At the ML-r²SCAN level, ordered YbZr0.5Ti0.5CuBiO6 in R3, No. 146 (remark: without LO-TO splitting) shows a top optical phonon of 710 cm⁻¹.

At the ML-PBE0 level, Ge2Sc2O7 in C2/m, No. 12 (remark: without LO-TO splitting) shows a top optical phonon of 983 cm⁻¹.

According to ML-r²SCAN, LaFe4Ni3 intermetallic in P63/mmc, No. 194 (remark: without LO-TO splitting) has a top optical phonon of 309 cm⁻¹.

According to ML-HSEsol, the lithium indium palladium selenide LiInPd2Se6 in Cc, No. 9 (remark: without LO-TO splitting) has a top optical phonon of 324 cm⁻¹.